These calculated values have been blurred a little, so none is exact.

For the (+/−) defect level above the top of the valence band of an arsenic-on-tellurium substitution neighboring an arsenic-on-tellurium substitution in sphalerite-type cadmium telluride (remark: a lower state of As_Te–As_Te(-1) may be missing; a lower state of As_Te–As_Te(+1) may be missing), approximate hybrid DFT (HSE06) yields about 0.36 eV.
Approximate hybrid DFT (HSE06) acceptor ionization energy (0/−) for an aluminum-on-silicon substitution in hafnon (hafnium silicate): 0.80 eV.
If you need the (2+/0) defect level above the top of the valence band for a hafnium-on-aluminum substitution neighboring hydrogen at an interstitial site in alpha-alumina, approximate DFT (r2SCAN) gives about 2.93 eV.
The acceptor ionization energy (0/−) for a carbon-on-oxygen substitution neighboring a tin-on-indium substitution in bixbyite indium oxide (remark: at or just beyond a band edge in HSE06), according to approximate PBE0, is 3.34 eV.
The entry for a copper-on-zinc substitution in B4 zinc oxide records the approximate hybrid DFT (HSE06) (+/0) defect level above the top of the valence band as 0.26 eV.
For the (2+/0) defect level above the top of the valence band of a fluorine-on-oxygen substitution neighboring a germanium-on-yttrium substitution in bixbyite yttrium oxide, approximate PBE0 yields about 4.61 eV.
This section concerns C on B's site next to S on N's site in BN (F-43m) (remark: C_B–S_N(0) can rearrange into a lower defect; C_B–S_N(-2) can rearrange into a lower defect; C_B–S_N(-2) has rearranged away from the named sites; C_B–S_N can rearrange into a lower defect), whose (0/2−) defect level above the top of the valence band in approximate PBE0 is 6.0 eV.
The (4−/5−) defect level above the top of the valence band for a scandium-on-hafnium substitution neighboring a tantalum-on-hafnium substitution in ferroelectric orthorhombic hafnium oxide (remark: some electrons of Sc_Hf–Ta_Hf(-4) may be the host's own; some electrons of Sc_Hf–Ta_Hf(-5) may be the host's own; Sc_Hf–Ta_Hf(-5) may not be converged), according to approximate hybrid DFT (HSE06), is 5.78 eV.
We consider an arsenic-on-nitrogen substitution neighboring a lithium-on-gallium substitution in wurtzite gallium nitride (remark: As_N–Li_Ga can rearrange into a lower defect), for which the approximate DFT (r2SCAN) (+/0) defect level above the top of the valence band is about 0.7 eV.
What does approximate hybrid DFT (HSE06) give for the acceptor ionization energy (0/−) of a titanium-on-tungsten substitution in tungstenite (tungsten disulfide) (P63/mmc)? -0.13 eV.
For an aluminum-on-hafnium substitution neighboring a tantalum-on-hafnium substitution in ordered Hf0.5Zr0.5O2 (Pc, an ordered alloy) (remark: some electrons of Al_Hf–Ta_Hf(-4) may be the host's own; Al_Hf–Ta_Hf(-4) may not be converged), we find the approximate DFT (r2SCAN) (2−/4−) defect level above the top of the valence band to be 4.25 eV.
In this work, the (2+/+) defect level above the top of the valence band for a hafnium-on-aluminum substitution neighboring a lanthanum-on-aluminum substitution in alpha-alumina at the approximate PBE0 level is 0.75 eV.
The (2+/+) defect level above the top of the valence band obtained with approximate DFT (r2SCAN) for a silicon vacancy in diamond cubic silicon (Fd-3m) is about -0.2 eV.
